These calculated values have been blurred a little, so none is exact.

With approximate r2SCAN+rVV10 with HSE06 band edges, the conduction band discontinuity ΔE_c (positive if higher in Sr₄As₂O) for Sr₄As₂O(001) [I4/mmm] grown on Pb₃O₄(100) [Pbam] is about 2.07 eV.
If you need the electron Schottky barrier shift Δφ_Bn for the antimony impurity occupying silicon site 4 in plane 3, surrounded by 4 Si, at an amorphous Mo₀.₃₃Si₀.₆₇ contact on silicon (sample 2), approximate r2SCAN (Ansatz, on VASP's structure, spin orbit: False) gives about -0.5 eV.
The segregation energy relative to bulk silicon obtained with approximate r2SCAN for O_i at the Ge/Si(001) heterointerface (0.84·10¹⁴ at./cm²) (remark: a nearly equal site gives another shift) is -0.06 eV.
In this work, the ΔG_seg at grain boundaries for carbon in aluminum at 850 K at the approximate r2SCAN level is about -0.57 eV.
Approximate r2SCAN puts the 3D migration barrier for Heᵢ diffusion in zinc-blende BN (q = 0) at 2.31 eV.
Method: approximate r2SCAN+rVV10 with HSE06 band edges; property: conduction band discontinuity ΔE_c (positive if higher in PtTeSe); structure: PtTeSe on MoTeS; value: about -0.07 eV.
[approximate r2SCAN with HSE06 band edges] The n-SBH for the IrSn₂–Si(111) interface (remark: this method failed its lab check) is 0.5 eV.
This section concerns antimony substituted for arsenic or phosphorus at the interface between In₀.₅Ga₀.₅As and the InP(001) substrate (1.43·10¹⁴ at./cm²), whose energy at the P site in the sixth atomic layer of InP relative to the main interface site in approximate r2SCAN is 0.0 eV.
Checked the approximate r2SCAN upper limit of the migration energy for three-dimensional diffusion for Laᵢ diffusion in rhombohedral FOY (q = +3) (remark: In r2SCAN the search met a form with two or more host atoms on other elements' sites, 3.7 eV under the path's top) and got 4.50 eV.
